Properties predicted by machine learning (not calculations).

amorphous Se-As-Sb-Si (27 at.% As, 14 at.% Sb and 6 at.% Si, balance Se) by ML-r2SCAN+D3 (remark: a learned potential made the glass) => predicted gap without tail states 1.7 eV
amorphous aluminum yttrium titanium oxide (Al0.61Y0.35Ti0.04O1.52) by ML-r2SCAN meta-GGA (remark: a learned potential made the glass) => predicted gap with tail states 3.6 eV
amorphous silicon magnesium yttrium oxide (Si0.52Mg0.29Y0.19O1.615) by ML-HSE06 hybrid DFT (remark: a learned potential made the glass) => predicted gap with tail states 5.6 eV
amorphous silicon tantalum magnesium oxide (Si0.43Ta0.36Mg0.21O1.97) by ML-HSE06 hybrid DFT (remark: a learned potential made the glass) => predicted gap with tail states 5.0 eV